Estimates from a network trained on simulations (not calculations)

With ML-r²SCAN+rVV10, we obtain for Fr2ReXeBr8 [Fm-3m] a valence-band hole effective mass of 3.9 m₀.
Calculations on the rubidium bismuth oxide Rb₆Bi₄O₉ [P1̄] with ML-DFT (r2SCAN) yield a K_0 of 22.9 GPa.
With ML-r²SCAN+rVV10, we obtain for the Hf(0001)–1L-WSSe (S side down) interface an unrelaxed W_sep of 2.71 J/m^2.
With ML-r²SCAN+rVV10, we obtain for C₁₀H₈Cr₂O₂Ra₂Sn [P1̄] a valence-band hole effective mass of 20.0 m₀.
Calculations on the yttrium scandium tin selenide YSc₃Sn₂Se₁₀ [Pbam] with ML-DFT (r2SCAN) (remark: without LO-TO splitting) yield a maximum zone-center phonon frequency (no LO-TO splitting) of 282 cm-1.
Calculations on the Ni–Hf antisite pair in HfNi₃ intermetallic [P6₃/mmc] (charge: 0) with ML-DFT (r2SCAN) yield a close anti-site pair energy of 3.62 eV.
Calculations on Zn replacing In in AgIn₂PSe₂ [I4̄m2] with ML-hybrid DFT (HSE06) (remark: further charges may be stable) yield a charge-state transition level (0/1-) referenced to the VBM of 0.05 eV.
Calculations on amorphous Si78Ta22 oxynitride with 5% N with ML-DFT (r2SCAN) (remark: a learned potential made the glass) yield a ΔE_form of -2.80 eV per atom.